Estimates, from a fitted model

# ML-estimated band-gap energy [electron-volts]; ML-estimated high-frequency dielectric constant
Ca0.04Ge0.96Cl3: 4.78, 3.11
Gd4 In1 S9 Sb1: 2.11, 7.4
SnB1.8Cr0.2O3F2: 3.46, 3.20
Li2 Se4 Sn1 Sr1 (space group Ama2): 2.28, 5.4
Ga1 La3 Se6: 1.75, 7.4
La2WS5: 0.91, 8.4
As2 Ge1 Se8 Sr3: 1.38, 7.1
Cu2GeS1.02Se1.98: 1.15, 10.9
Al1 Cs1 S2: 4.70, 3.55
GaP0.16Sb0.84 (space group F-43m): 0.81, 13.7
Cs3 P1 Se3: 2.67, 3.95
Lu3Nb0.97P0.03O7: 3.82, 4.29
Li0.1Na0.9AsSe2: 1.72, 7.1
Co1 O6 Pt1 Sr3 (space group R-3c): 2.20, 4.37
K3 O4 Tb1: 3.27, 2.91
Sr2CuTe3: 1.14, 7.9
Ba4O3S: 3.49, 4.09
Mo0.09W0.91S2: 2.09, 11.3
Eu1 O4 Y2: 2.74, 4.09
TlBiSe3: 0.66, 13.7
Sn0.9Si0.1S: 1.37, 11.0
Ag3 H1 Se4 (space group I-42m): 1.29, 8.6
Al0.96Mn0.04H3O3: 5.22, 2.58
BiOBr0.74I0.26: 2.01, 6.7